Estimated by a model fitted to DFT

At the ML-r²SCAN+rVV10 level, Fdd2 Y3Ge5(001) on Pm-3m BaZrO3(100) (remark: this method failed a lab check: work of separation) shows a work of separation per unit area of 1.2 J m⁻².
At the ML-r²SCAN+rVV10 level, Ti(10-10)/TaSe3(10-1) shows a work of separation per unit area of 2.6 J m⁻².
At the ML-r²SCAN+rVV10 level, LaNi2(100)/ZrRu(100) shows a work of separation per unit area of 3.5 J m⁻².
According to ML-r²SCAN+rVV10, Pm-3m Cu3Au(110) on Cmce P(010) (remark: this method failed a lab check: work of separation) has a work of separation per unit area of 1.6 J m⁻².
According to ML-r²SCAN+rVV10, P21/c SrNb2O6(010) on P-4m2 InGaSb2(100) [zincblende (110)] has a work of separation per unit area of 0.4 J m⁻².
According to ML-r²SCAN+rVV10, Pm-3m Ti3AlN(100) on Pnma LaAsTe(100) (remark: this method failed a lab check: work of separation) has a work of separation per unit area of 2.1 J m⁻².
At the ML-r²SCAN+rVV10 level, P21/m ZrTe3(001) on R-3m Ti8C5(01-15) shows a work of separation per unit area of 1.8 J m⁻².
According to ML-r²SCAN+rVV10, the Ga2O3(010) (β-gallia structure)–Ca(001) interface (remark: this method failed a lab check: a work of adhesion's change between two substrates) has an interface separation energy of 3.1 J m⁻².